SrBa2Br4Cl2 (P4_3, No. 78), interstitial copper (Cu_i), under the most favorable growth conditions for the defect by ML-r2SCAN with HSE06 band edges (remark: further charges may be stable) -> formation energy with the Fermi level at midgap 1.6 eV
ZnCa2N2 (I4/mmm, No. 139), aluminum substitutional on zinc (Al_Zn), under the most favorable growth conditions for the defect by ML-r2SCAN with HSE06 band edges (remark: further charges may be stable) -> formation energy with the Fermi level at midgap 1.4 eV
BaP3 (C2/m, No. 12), silicon substitutional on phosphorus (Si_P), under the most favorable growth conditions for the defect by ML-r2SCAN+rVV10 with HSE06 band edges (remark: further charges may be stable) -> formation energy with the Fermi level at midgap 1.1 eV
BaHgTe2 (I41/acd), Te on Hg's site, in the growth that favours it most by ML-r2SCAN+rVV10 with HSE06 band edges (remark: further charges may be stable) -> formation energy with the Fermi level at midgap 1.1 eV
Sr2ZnS3 (Pnma), interstitial O, in the growth that favours it most by ML-r2SCAN with HSE06 band edges (remark: further charges may be stable) -> formation energy with the Fermi level at midgap 1.5 eV
BeAlAsTe (Pmn21), Ga on Be's site, in the growth that favours it most by ML-r2SCAN+rVV10 with HSE06 band edges (remark: further charges may be stable) -> formation energy with the Fermi level at midgap 0.6 eV
FrYC2O6 (C2/c, No. 15), oxygen self-interstitial (O_i), under the most favorable growth conditions for the defect by ML-r2SCAN with HSE06 band edges (remark: further charges may be stable) -> formation energy with the Fermi level at midgap 2.0 eV
ordered BeTe0.75Se0.25 (P-4m2, No. 115), iodine substitutional on tellurium (I_Te), under the most favorable growth conditions for the defect by ML-r2SCAN with HSE06 band edges (remark: further charges may be stable) -> formation energy with the Fermi level at midgap 1.2 eV
AcLi3Sb2 (P6_3/mmc, No. 194), lithium self-interstitial (Li_i), under the most favorable growth conditions for the defect by ML-r2SCAN with HSE06 band edges (remark: further charges may be stable) -> formation energy with the Fermi level at midgap 0.1 eV
KAl5P4Te2 (I-4m2), P vacancy, in the growth that favours it most by ML-r2SCAN with HSE06 band edges (remark: further charges may be stable) -> formation energy with the Fermi level at midgap 2.4 eV
Ba2CaSe3 (P-3m1), Ba on Ca's site, in the growth that favours it most by ML-r2SCAN+rVV10 with HSE06 band edges (remark: further charges may be stable) -> formation energy with the Fermi level at midgap 0.3 eV
MgZnTeSe (R3m), interstitial H by an ML model of the study of a defect (r2SCAN, against HSE06's band edges) (remark: further charges may be stable) -> defect formation energy E_f (EF at midgap, most favorable chemical potentials) 1.8 eV
Ag2Ba2SeS2 (C2/m, No. 12), antisite silver on the selenium sublattice (Ag_Se), under the most favorable growth conditions for the defect by ML-r2SCAN+rVV10 with HSE06 band edges (remark: further charges may be stable) -> formation energy with the Fermi level at midgap 1.8 eV
ScY2N3 (P-3m1, No. 164), interstitial calcium (Ca_i) by an ML model of the study of a defect (r2SCAN, against HSE06's band edges) (remark: further charges may be stable) -> defect formation energy E_f (EF at midgap, most favorable chemical potentials) 4.2 eV
V2TiO7 (R-3, No. 148), oxygen self-interstitial (O_i), under the most favorable growth conditions for the defect by ML-r2SCAN+rVV10 with HSE06 band edges (remark: further charges may be stable) -> formation energy with the Fermi level at midgap 2.1 eV
RuP4 (P-1, No. 2), molybdenum substitutional on phosphorus (Mo_P), under the most favorable growth conditions for the defect by ML-r2SCAN with HSE06 band edges (remark: further charges may be stable) -> formation energy with the Fermi level at midgap 3.3 eV
Rb4Th2(P2Se6)3 (P-1), F on Se's site, in the growth that favours it most by ML-r2SCAN+rVV10 with HSE06 band edges (remark: further charges may be stable) -> formation energy with the Fermi level at midgap 1.1 eV
ordered CdGeAs1.5P0.5 (C2, No. 5), nickel substitutional on germanium (Ni_Ge), under the most favorable growth conditions for the defect by ML-r2SCAN+rVV10 with HSE06 band edges (remark: further charges may be stable) -> formation energy with the Fermi level at midgap 1.8 eV
Ga4SnSb2Te (I-4), Te on Sb's site, in the growth that favours it most by ML-r2SCAN+rVV10 with HSE06 band edges (remark: further charges may be stable) -> formation energy with the Fermi level at midgap 0.4 eV
Sn2BaO5 (Pnma, No. 62), tin self-interstitial (Sn_i), under the most favorable growth conditions for the defect by ML-r2SCAN with HSE06 band edges (remark: further charges may be stable) -> formation energy with the Fermi level at midgap 0.1 eV
BaYAgS3 (Cmcm), Y on Ba's site, in the growth that favours it most by ML-r2SCAN+rVV10 with HSE06 band edges (remark: further charges may be stable) -> formation energy with the Fermi level at midgap 1.4 eV
ordered AgGaTe0.5Se1.5 (C2, No. 5), oxygen substitutional on tellurium (O_Te), under the most favorable growth conditions for the defect by ML-r2SCAN+rVV10 with HSE06 band edges (remark: further charges may be stable) -> formation energy with the Fermi level at midgap 1.3 eV
InHg2AlS4 (I-42m), In on Hg's site, in the growth that favours it most by ML-r2SCAN with HSE06 band edges (remark: further charges may be stable) -> formation energy with the Fermi level at midgap -0.2 eV
Ba5Ge2N6 (C2/c, No. 15), vanadium substitutional on germanium by an ML model of the study of a defect (r2SCAN, against HSE06's band edges) (remark: further charges may be stable) -> defect formation energy E_f (EF at midgap, most favorable chemical potentials) -0.2 eV